However they are worded, all statements below give machine-learned estimates of the named method's results, not calculations or measurements. Some random noise has been added.

Note on Sb(0001)/Hf-ended HfB2(0001) (aluminium diboride structure) with 8.8e14 H atoms per square centimetre between film and substrate (remark: this method has passed no lab check, and failed one on pairs that react): work of separation (relaxed, with the impurity staying on whichever surface gives the lower energy) with ML-estimated r2SCAN+rVV10 is 1.04 J/m2.
In the case of a film of Ir(111) on ruthenium diboride-type RuB2(110) with a sheet density of 7.6e14 F atoms per cm² at the interface (remark: not checked against measurements), the relaxed work of separation from ML-estimated r2SCAN is about 0.13 J/m2.
The ML-estimated r2SCAN+rVV10 result for the impurity-modified work of separation of Ta(110)/Ti5Si3(10-10) (Mn5Si3 structure) with 9.2 atoms of F per square nanometre between film and substrate (remark: this method has passed no lab check, and failed one on pairs that react) is about 1.26 J/m2.
For K(110) on TiSi(001) (FeB structure) with B at 2.00 monolayer coverage where the two meet (remark: this method has passed no lab check, and failed one on pairs that react), the relaxed film-substrate work of separation expected from ML-estimated r2SCAN+rVV10 is 1.4 J/m².
The ML-estimated r2SCAN result for the relaxed film-substrate work of separation of the Ca(111)-on-ScB2(10-11) (aluminium diboride structure) interface carrying 11.9 atoms of Al per square nanometre (remark: not checked against measurements) is 1.51 J/m².
The relaxed adhesion energy (work per area to split the interface, minimized over which surface keeps the impurity) for Sn(100) on LiTaO3(10-10) (lithium niobate structure) with Al at 12.1 atoms per nm² trapped beneath the film (remark: not checked against measurements), according to ML-estimated r2SCAN, is 1.1 J/m2.
The work of separation that ML-estimated r2SCAN assigns to the AgMg(110)/W2B(101) (CuAl2 structure) junction incorporating 12.3 B atoms per square nanometre (remark: not checked against measurements) is 1.77 J/m2.
The value we adopt for the ML-estimated r2SCAN+rVV10 work of separation (relaxed, with the impurity staying on whichever surface gives the lower energy) of an overlayer of Cu(001) on ZrC(110) (rock salt structure) with 3.8 atoms/nm² of H at the buried interface (remark: this method has passed no lab check, and failed one on pairs that react) is 2.5 J/m².
Note that the ML-estimated r2SCAN+rVV10 work of adhesion (energy per area to part the interface into relaxed surfaces, leaving the impurity where the energy is lower) for Nb(110) on Ta-ended TaN(0001) (tungsten carbide structure) with an amount of O equivalent to 0.92 ML between them (remark: this method has passed no lab check, and failed one on pairs that react) is 1.7 J/m².
If you need the impurity-modified work of separation for Ag(001)/Ta-ended TaN(0001) (ε-TaN structure) with F at 7.7 atoms per nm² between film and substrate (remark: this method has passed no lab check, and failed one on pairs that react), ML-estimated r2SCAN+rVV10 gives 0.79 J/m².
In this work, the relaxed film-substrate work of separation for the TiN(001)/TiSi2(111) (C49 structure) interface after the addition of 2.9 N atoms per square nanometre (remark: this method has passed no lab check, and failed one on pairs that react) at the ML-estimated r2SCAN+rVV10 level is about 1.59 J/m².
With the ML-estimated r2SCAN+rVV10 functional, the work of separation for the Tl(0001)/Ti-ended 211 MAX-type Ti2AlC(0001) stack with 5.5 atoms/nm² of O between the layers (remark: this method has passed no lab check, and failed one on pairs that react) works out to about 0.9 J/m2.
The predicted interfacial work of separation for the Cu(111)-on-trigonal boria-type B2O3(01-11) interface carrying Si at a dose of 5.1e14 cm^-2 (remark: this method failed a lab check: a work of adhesion's change between two substrates), using ML-estimated r2SCAN+rVV10, is 0.3 J/m2.
The relaxed film-substrate work of separation for a layer of Cu(001) on a substrate of SiO2(101) (α-cristobalite structure) with C at 4.9 atoms per nm² sandwiched between them (remark: not checked against measurements), according to ML-estimated r2SCAN, is about 0.19 J/m2.
Within the ML-estimated r2SCAN+rVV10 approximation, the relaxed work of separation (impurity left on the energetically preferred surface) for a layer of Ca(001) on a substrate of B-ended aluminium diboride-type ZrB2(0001) with 6.7e14 atoms/cm² of Cl sandwiched between them (remark: this method has passed no lab check, and failed one on pairs that react) takes the value 3.43 J/m².
Q: What is the ML-estimated r2SCAN film-substrate work of separation (including relaxation, with the impurity remaining on the surface where it is more stable) for the Cu(111)-on-In2O3(0001) (corundum structure) interface carrying Cl at 0.77 monolayer coverage (remark: not checked against measurements)? A: 0.4 J/m2.
